Read every value below as a machine-learned estimate of what the stated method would give, not as a calculation or measurement. Some random noise has been added.

Modelling the O–Cr complex (O_{As}–Cr_{i}) in cubic BAs (F-43m) with ML-predicted DFT-HSE06, one finds that the binding energy (positive if they attract) (between neutral defects) is 2.56 eV.
For a ruthenium–lanthanum defect pair (Ru$_{i}$–La$_{Al}$) in B3 aluminium arsenide, the ML-predicted DFT-HSE06 binding energy (positive means attraction) for neutral defects is 0.8 eV.
The ML-predicted DFT-HSE06 value of the complex binding energy for neutral defects (positive if bound) for a complex of a Se vacancy defect and substitutional Ge on the W site (Vac_{Se}–Ge_{W}) in 2H-tungsten diselenide (#194) is about 1.0 eV.
This section concerns the complex formed by sulfur replacing arsenic and an interstitial scandium atom in CuAu-type In0.5Ga0.5As (an ordered alloy), whose binding energy (positive means attraction) for neutral defects in ML-predicted DFT-HSE06 is about 0.6 eV.
In ML-predicted DFT-HSE06, the binding energy Eb (energy released on pairing) for neutral pair from neutral constituents associated with the (V_Hf + Se_O) complex in hafnium oxide (Pca2_1, #29) is 5.87 eV.
ML-predicted DFT-HSE06 puts the E_b (positive means attraction) for neutral defects for the Au(Zn)–F(O) complex in ZnO (zinc(II) oxide) at 3.18 eV.
The table lists the ML-predicted DFT-HSE06 E_bind for neutral defects (energy cost of separating the pair) for an interstitial Zn atom adjacent to a vanadium substitutional on Ga in CuAu-type InGaAs2 (chemically ordered alloy) as about 0.9 eV.
In the case of Br on Se's site next to interstitial Pd in zinc-blende ZnSe (F-43m), the binding energy (positive if they attract) (between neutral defects) from ML-predicted DFT-HSE06 is about 0.66 eV.
The ML-predicted DFT-HSE06 binding energy (positive if they attract) (between neutral defects) for a tantalum-for-zirconium substitution paired with a nickel-for-zirconium substitution in zircon (ZrSiO4) is 4.8 eV.
Evaluating the defect binding energy (pair and separate parts all uncharged, positive means bound) for the nearest-neighbour configuration of the Cu adatom and the Mn-on-Te substitution in single-layer MoTe2 with ML-predicted DFT-HSE06 gives 1.3 eV.
For the P_Si–Ta_i complex in sinoite (Si2N2O), the binding energy (positive if they attract) (between neutral defects) at the ML-predicted DFT-HSE06 level of theory is 3.5 eV.
We report the ML-predicted DFT-HSE06 binding energy of the complex (neutral defects, > 0 is attractive) for a vacancy of Ge next to Si on Ge's site in alpha-quartz GeO2 (P3121) as 2.31 eV.
The pairing energy for neutral defects (energy cost of separating the pair) obtained with ML-predicted DFT-HSE06 for C on O's site next to Nb on Hf's site in HfO2 (Pca21) is 3.6 eV.
